Rough figures, taken from calculations and perturbed at random

1. C (Fd-3m), complex of magnesium at a carbon site and tin at a carbon site: approximate HSE06 (-1/-2) level measured from the valence band maximum 5.02 eV
2. o-HfO2 (Pca21), 1NN complex of C on the O sublattice with a single Mg atom replacing Hf: approximate HSE06 ε(+1/-1) referenced to the valence band edge 3.63 eV
3. hexagonal BN, interstitial vanadium diffusion, q = +2, unpaired electrons: 3: approximate r2SCAN migration barrier (within the (0 0 1) plane) 1.86 eV
4. 4H-SiC (P63mc), 1NN complex of Be substituting for Si with the Al-on-Si substitution: approximate HSE06 binding energy (positive if they attract) (Fermi level at mid-gap) -0.94 eV
5. α-Al2O3, C on O's site next to La on Al's site: approximate HSE06 defect-pair binding energy for C_O(-1) + La_Al(0) → C_O–La_Al(-1) -0.06 eV
6. orthorhombic Si2N2O, vacant silicon site next to a H_i interstitial: approximate HSE06 (remark: the host may rearrange around v_Si(-2); v_Si can rearrange into a lower defect) equilibrium binding energy at mid-gap 3.71 eV
7. Hf0.5Zr0.5O2 in hafnia's polar orthorhombic form, with Hf and Zr in alternate (001) planes, one W atom in place of a host Hf atom immediately neighbouring substitutional Sc on the Hf site: approximate HSE06 transition level above valence band (+1/0) 3.38 eV
8. zinc-blende GaAs (F-43m), B on Ga's site next to Ga on As's site: approximate HSE06 (remark: B_Ga–Ga_As(-2) can rearrange into a lower defect; B_Ga–Ga_As can rearrange into a lower defect) transition level for -1/-2 relative to the VBM 0.95 eV
9. β-Ga2O3 (C2/m), C_O-Sn_Ga complex: approximate HSE06 Fermi-level-dependent binding energy at mid-gap -0.52 eV
10. wurtzite GaN (P63mc), As on N's site next to In on Ga's site: approximate HSE06 binding energy (positive if they attract) (between neutral defects) 0.1 eV
11. rock-salt MgO, substitutional B on the Mg site as a nearest neighbour of a single N atom replacing O: approximate HSE06 reaction energy gain for B_Mg(+1) + N_O(-1) → B_Mg–N_O(0) 1.79 eV
12. CuAu-I ordered InGaAs2, Te_As-V_In complex, an ordered alloy: approximate HSE06 (remark: v_In can rearrange into a lower defect) binding energy associated with Te_As(+1) + v_In(-2) + e⁻ → Te_As–v_In(-2) 1.67 eV
13. ZrSiO4 (I41/amd), nearest-neighbor pair of the O vacancy and P at a Si site: approximate HSE06 charge-conserving binding energy for P_Si(+1) + v_O(-1) → P_Si–v_O(0) 1.85 eV
14. hafnon, HfSiO4, F in place of one O atom paired with a F atom occupying an O site: approximate HSE06 (remark: some electrons of F_O–F_O(-4) may be the host's own; the host may rearrange around F_O(-1)) binding energy when E_F lies at the conduction band's bottom 0.25 eV
15. germanium, Al_Ge-Li_i complex: approximate HSE06 E_B (neutral) 1.18 eV
16. bixbyite Sc2O3, Mg interstitial [+2]: approximate r2SCAN (remark: 1 of the search's elastic bands or relaxations gave no result, which could hide a lower path) hopping barrier for long-range diffusion (in all three dimensions) 1.39 eV
17. CoSi2 (Fm-3m), He_int, fluorite-type: approximate r2SCAN hopping barrier for long-range diffusion (in all three dimensions) 3.27 eV
18. monoclinic ZrO2 (P21/c), substitutional Cl on the O sublattice: approximate HSE06 ε(0/-1) − E_V 5.56 eV
19. hexagonal La2O3 (P-3m1), Y_La-H_i complex: approximate HSE06 binding energy for Y_La(0) + H_i(-1) → Y_La–H_i(-1) -0.14 eV
20. rutile TiO2, substitutional Nb on the Ti sublattice next to a H interstitial: approximate HSE06 (remark: sensitive to the host's soft mode) binding energy (positive if they attract) (Nb_Ti(0) + H_i(0) → Nb_Ti–H_i(0)) -0.16 eV
21. rutile SnO2, Ga on Sn's site next to Zn on Sn's site: approximate HSE06 -2/-3 level relative to the VBM 2.36 eV
22. cubic Y2O3 (Ia-3), complex of a vacancy on the O sublattice and an empty O lattice site at nearest-neighbour separation: approximate HSE06 energy lowering upon pairing, v_O(+2) + v_O(+2) → v_O–v_O(+4) -1.05 eV
23. wurtzite AlN, Ca at an Al site: approximate HSE06 ε(+1/0) referenced to the valence band edge 0.21 eV
24. silicon, Au at a Si site paired with a Ge atom occupying a Si site: approximate HSE06 (remark: at or just beyond a band edge in HSE06) transition level below conduction band (-1/-2) -0.06 eV